Q: What does ML-HSE06+D3 give for S7Se4Sn3Zn5 (space group P1)?
A: The estimated electronic band gap is 2.24 eV.

Q: What does ML-HSE06 give for O14P5Y (space group P21/c)?
A: The estimated electronic band gap is 7.61 eV.

Task: estimate the ML-GW (G0W0@HSE06) result for AgCd2AlTe4 (space group I-42m).
Answer: estimated electronic band gap 2.20 eV

Q: What does ML-HSE06 give for La8S4Se3 (space group C2/m)?
A: The estimated electronic band gap is 0.00 eV.

Task: estimate the ML-HSE06 result for Ac15AlBrH12N3 (space group P21).
Answer: estimated electronic band gap 0.00 eV

Q: What does ML-HSE06 give for Mg2Pd2Sr (space group I4/mmm)?
A: The estimated electronic band gap is 0.00 eV.

Q: What does ML-G0W0 with spin-orbit coupling give for N3Pr3TeZn (space group P-3) (remark: 4f levels left out)?
A: The estimated electronic band gap is 1.50 eV.

Task: estimate the ML-HSE06 result for Ga2NaO12RbTi4 (space group C2/c).
Answer: estimated electronic band gap 4.91 eV

Task: estimate the ML-G0W0 with spin-orbit coupling result for Ge9S16Sn4Sr3 (space group Pmm2).
Answer: estimated electronic band gap 1.24 eV

Task: estimate the ML-HSE06 result for F6K2W (space group C2/m).
Answer: estimated electronic band gap 2.16 eV

Q: What does ML-G0W0 with spin-orbit coupling give for K2MgWO2(AsO4)2 (space group P1)?
A: The estimated electronic band gap is 5.94 eV.

Task: estimate the ML-HSE06 result for Ge2In2Mg3Mn4N12Si (space group R3m).
Answer: estimated electronic band gap 0.37 eV

Task: estimate the ML-HSE06 result for InNi2SbTe5 (space group Imma).
Answer: estimated electronic band gap 0.00 eV

Task: estimate the ML-HSE06 result for Ba4FGe4H5Pd2Rh2Sr (space group Imm2).
Answer: estimated electronic band gap 0.00 eV

Task: estimate the ML-HSE06 result for Co4CuGe5Ta3Ti2 (space group P-3).
Answer: estimated electronic band gap 0.87 eV

Q: What does ML-HSE06 give for Y6O5F8 (space group P1)?
A: The estimated electronic band gap is 6.77 eV.

Task: estimate the ML-PBE0 result for Br2Ca (space group Fd-3m).
Answer: estimated electronic band gap 6.37 eV

Task: estimate the ML-HSE06 result for CuS4ScTi (space group Imma).
Answer: estimated electronic band gap 0.29 eV

Q: What does ML-HSE06 give for C9H13ClNO2P (space group P-1)?
A: The estimated electronic band gap is 4.99 eV.

Q: What does ML-GW (G0W0@r2SCAN) give for CrNO5Ti2V (space group P1)?
A: The estimated electronic band gap is 0.86 eV.

Task: estimate the ML-HSE06 result for B2GeO4 (space group Pna21).
Answer: estimated electronic band gap 4.97 eV

Task: estimate the ML-HSE06 result for Co3Ga4Pd (space group P4/mmm).
Answer: estimated electronic band gap 0.00 eV

Q: What does ML-GW (G0W0@HSE06) give for Al3BSb4 (space group P-43m)?
A: The estimated electronic band gap is 1.13 eV.

Q: What does ML-HSE06 give for Cd2F9K3Zn (space group P-3m1)?
A: The estimated electronic band gap is 5.46 eV.

Task: estimate the ML-HSE06 result for Ho2NiSb2 (space group P63mc) (remark: 4f levels left out).
Answer: estimated electronic band gap 0.00 eV

Q: What does ML-HSE06 give for BiSb3Te6 (space group Pmc21)?
A: The estimated electronic band gap is 0.68 eV.

Q: What does ML-HSE06+D3 give for PbS2 (space group P-3m1)?
A: The estimated electronic band gap is 0.91 eV.

Task: estimate the ML-HSE06 result for GdYO2Br2 (space group P4mm).
Answer: estimated electronic band gap 5.56 eV

Q: What does ML-HSE06 give for Sc3SiS2 (space group Immm)?
A: The estimated electronic band gap is 0.00 eV.

Q: What does ML-HSE06 give for AcPaO4 (space group P21/m)?
A: The estimated electronic band gap is 4.67 eV.

Task: estimate the ML-HSE06 result for Na5O4Rh (space group Cmc21).
Answer: estimated electronic band gap 2.20 eV

Task: estimate the ML-HSE06 result for Sn7FeIr16O48 (space group P-1).
Answer: estimated electronic band gap 0.10 eV